| compound | symmetry | system | method | remark | result |
|---|---|---|---|---|---|
| V2O5 | R-3 | - | ML-DFT (r2SCAN) | - | G 18.9 GPa |
| CaGeO3 | Pnma | F on O's site | ML-r2SCAN with HSE06 band edges | further charges may be stable | (+1/0) defect level above the top of the valence band 3.85 eV |
| GaMo4Se8 | Imm2, orthorhombic | (010) surface, from the bulk band edges | ML-hybrid DFT (HSE06) | - | valence band maximum below the vacuum level 5.50 eV |
| nickel germanide on top of 3C-SiC (001) | - | - | ML-DFT (r2SCAN) | - | specific interfacial energy 1.66 J/m^2 |
| LiMgGaTe3 | I-42d, tetragonal | (001) surface | ML-r2SCAN+rVV10 | - | valence band maximum below the vacuum level 5.68 eV |
| non-crystalline Bi0.61Zr0.39O1.7 | - | - | ML-DFT (r2SCAN) | a learned potential made the glass | static relative permittivity ε_r 25.4 |
| HfSrCd2GeBi | P2_1/m, monoclinic | - | ML-r2SCAN+rVV10 | - | G 28.7 GPa |
| AlInP2 (112) [zincblende (110)]/tellurium dioxide (100) stack | - | - | ML-r2SCAN+rVV10 | this method failed a lab check | work of separation (WoS) 0.92 J/m^2 |
| Tl2LiSbBr6 | R3, rhombohedral | - | ML-r2SCAN+rVV10 | - | estimated band gap 2.84 eV |
| SbO(AsO4) | P2_12_12_1, orthorhombic | Te dopant on a Sb site | ML-DD-RSH-CAM | further charges may be stable | (+1/0) defect level above the top of the valence band 4.95 eV |
| Im-3m Ir3Ge7(110) on P41212 SiO2(101) | - | - | ML-r2SCAN+rVV10 with HSE06 band edges | this method failed a lab check | E_c − E_F at the interface 3.48 eV |
| 1L-PdSe2 in contact with dicalcium nitride | - | - | ML-r2SCAN+rVV10 with HSE06 band edges | this method failed a lab check | E_c − E_F at the interface 0.94 eV |
| Sc4PtCu2Ti | R-3m, rhombohedral | - | ML-DFT (r2SCAN) | - | G 42.5 GPa |
| cubic hafnium oxide (111)/sodium hydride (100) stack | - | - | ML-r2SCAN+rVV10 | this method failed a lab check | work of separation (WoS) 0.60 J/m^2 |
| CaNiCu | Imma, orthorhombic | - | ML-DFT (r2SCAN) | - | incompressibility 88 GPa |
| non-crystalline Si0.63B0.37O1.81 | - | - | ML-r2SCAN+rVV10 | a learned potential made the glass | elastic modulus 45.1 GPa |